Machine-learning estimates, not calculations

tetragonal TaRu(101) on a tetragonal HfH2(112) substrate was studied in estimated r2SCAN+rVV10, where its separation work equals 3.08 J m-2.